the interface of GaSb with Cd0.75Mg0.25S0.5Se0.5, (001) orientation, at the in-plane lattice constant of GaSb was studied in ML-HSE06 + SOC (remark: this method failed a lab check), where its barrier height for electrons going from GaSb to Cd0.75Mg0.25S0.5Se0.5 equals -0.39 eV.
Within ML-HSE06 + SOC, Al0.375Ga0.625As0.875P0.125/In0.0625Al0.1875Ga0.75As on GaAs(001) (remark: this method failed a lab check) is found to have a barrier height for electrons going from Al0.375Ga0.625As0.875P0.125 to In0.0625Al0.1875Ga0.75As of -0.26 eV.
the interface of CdSe with Mg0.4375Cd0.5625Se, (001) orientation, at the in-plane lattice constant of ZnTe was studied in ML-HSE06 + SOC (remark: this method failed a lab check), where its barrier height for electrons going from CdSe to Cd0.5625Mg0.4375Se equals 0.51 eV.
the interface of Ga0.0625Al0.9375As with Ga0.8125Al0.1875As, (001) orientation, at the in-plane lattice constant of In0.25Ga0.75As was studied in ML-HSE06 + SOC (remark: this method failed a lab check), where its barrier height for electrons going from Al0.9375Ga0.0625As to Al0.1875Ga0.8125As equals -0.13 eV.
Within ML-HSE06 + SOC, the interface of MgSe0.4375S0.5625 with Al0.25Ga0.75As0.875Sb0.125, (001) orientation, at the in-plane lattice constant of GaAs (remark: this method failed a lab check) is found to have a barrier height for electrons going from MgS0.5625Se0.4375 to Al0.25Ga0.75As0.875Sb0.125 of -0.19 eV.
In0.4375Ga0.5625As/GaAs0.75Sb0.25 on ZnSe(001) was studied in ML-HSE06 + SOC (remark: this method failed a lab check), where its barrier height for electrons going from In0.4375Ga0.5625As to GaAs0.75Sb0.25 equals 0.38 eV.
Within ML-HSE06 + SOC, the interface of Ga0.8125In0.1875Sb with Al0.4375In0.5625Sb, (001) orientation, at the in-plane lattice constant of AlAs0.0625Sb0.9375 (remark: this method failed a lab check) is found to have a barrier height for electrons going from In0.1875Ga0.8125Sb to In0.5625Al0.4375Sb of 0.45 eV.
the interface of ZnS0.1875Se0.25Te0.5625 with Al0.5625In0.4375As, (001) orientation, at the in-plane lattice constant of GaP was studied in ML-HSE06 + SOC (remark: this method failed a lab check), where its barrier height for electrons going from ZnS0.1875Se0.25Te0.5625 to In0.4375Al0.5625As equals -0.31 eV.